As2WO8 (space group P1) by ML-r²SCAN -> average electron effective mass 1.57 m₀
TiAl(101) on YPO4(100) (zircon structure) by ML-r2SCAN+rVV10 (remark: this method failed a lab check) -> work of separation 0.94 J m-2
orthorhombic AlGaN2(010) [wurtzite (10-10)] with a MAX-phase Ti2AlN(10-10) overlayer by ML-r2SCAN+rVV10 (remark: this method failed a lab check) -> work of separation 1.87 J m-2
Cs3V5Bi2Pb3O20 (space group Cc) by ML-r²SCAN (remark: without LO-TO splitting) -> highest optical phonon frequency at Γ 937 cm^-1